Properties predicted by machine learning for real and hypothetical materials (not first-principles results)

At the ML-r2SCAN level, a (001)-oriented surface of Cs₃YAc₂O₆ (C2/m, #12) shows a surface energy of 0.3 J m⁻².
At the ML-r²SCAN+rVV10 level, the (116) surface of Pb3Ti5Ge8O32 (P-4m2) shows a surface energy of 1.3 J m⁻².
According to ML-r2SCAN, a (0001)-oriented surface of TiNb₂O₃Re₄ (R-3m, #166) has a surface energy of 0.9 J m⁻².
At the ML-r²SCAN+rVV10 level, the (20-1) surface of SrTa3O4 (P21/m) shows a surface energy of 1.4 J m⁻².
At the ML-r2SCAN level, the (010) surface of Cu2In3Rh (Fmm2) shows a surface energy of 1.0 J m⁻².
At the ML-r2SCAN level, a (01-11)-oriented surface of Ti₄Co₂H (P-3m1, #164) shows a surface energy of 1.9 J m⁻².
According to ML-r2SCAN, a (01-12)-oriented surface of Er₆Ta₅Co₉Si₃PdRh₄ (R-3m, #166) has a surface energy of 2.2 J m⁻².
According to ML-r2SCAN, a (110)-oriented surface of VCrMnAl (F-43m, #216) has a surface energy of 2.4 J m⁻².